Estimates for ideal, clean interfaces

{"compound": "Nb₃Au(111) [Pm3̄n] on top of Pb(111) [Fm3̄m]", "method": "estimated r2SCAN+rVV10", "interface separation energy [J/m2]": 2.38}
{"compound": "V₂C(110) [Pbcn] on top of LaMg₃(100) [Fm3̄m]", "method": "estimated r2SCAN+rVV10", "interface separation energy [J/m2]": 2.76}
{"compound": "PbS(110) [Fm3̄m] on top of C(110) [Fd3̄m]", "method": "estimated r2SCAN+rVV10", "interface separation energy [J/m2]": 1.52}
{"compound": "Ir₃Si₄(100) [Pnma] on top of KF(100) [Fm3̄m]", "method": "estimated r2SCAN+rVV10", "remark": "this method failed a lab check: work of separation", "interface separation energy [J/m2]": 0.56}
{"compound": "Ti₂GaN(101̄0) [P6₃/mmc] on top of OsSb₂(010) [Pnnm]", "method": "estimated r2SCAN+rVV10", "remark": "this method failed a lab check: work of separation", "interface separation energy [J/m2]": 1.62}
{"compound": "P-3m1 MgI2(0001) on I-42d CuGaTe2(110)", "method": "estimated r2SCAN+rVV10", "interface separation energy [J/m2]": 0.15}
{"compound": "Be(0001) on an olivine-structured BeAl₂O₄(100) substrate", "method": "estimated r2SCAN+rVV10", "remark": "this method failed a lab check: a work of adhesion's change between two substrates", "work of interfacial separation per unit area [J/m2]": 1.76}
{"compound": "VTc(100) [Pm3̄m] on top of TaP(001) [I4₁md]", "method": "estimated r2SCAN+rVV10", "interface separation energy [J/m2]": 4.93}
{"compound": "Th(111) [Fm3̄m] on top of Ti₂AlN(101̄0) [P6₃/mmc]", "method": "estimated r2SCAN+rVV10", "interface separation energy [J/m2]": 2.07}
{"compound": "SiTe₂(0001) [P3̄m1] on top of YOF(0001) [R3̄m]", "method": "estimated r2SCAN+rVV10", "remark": "this method failed a lab check: work of separation", "interface separation energy [J/m2]": 0.34}
{"compound": "Fe(110) [Im3̄m] on top of Ba₃Nb₂O₈(0001) [R3̄m]", "method": "estimated r2SCAN+rVV10", "remark": "this method failed a lab check: work of separation", "interface separation energy [J/m2]": 0.42}
{"compound": "PbZrO₃(001) [Pbam] on top of VFeSb(100) [F4̄3m]", "method": "estimated r2SCAN+rVV10", "interface separation energy [J/m2]": 1.69}
{"compound": "P63/mmc PtSb(10-10) on Im-3m Mo(100)", "method": "estimated r2SCAN+rVV10", "interface separation energy [J/m2]": 3.13}
{"compound": "P42/mnm RuO2(101) on C2/m NbAs2(20-1)", "method": "estimated r2SCAN+rVV10", "interface separation energy [J/m2]": 1.87}
{"compound": "P4/mmm MnAl(001) on Pnma SrNbO3(101)", "method": "estimated r2SCAN+rVV10", "interface separation energy [J/m2]": 3.06}
{"compound": "InF₃(101̄4) [R3̄c] on top of TiNb₃O₆(101̄1) [R3̄]", "method": "estimated r2SCAN+rVV10", "interface separation energy [J/m2]": 1.79}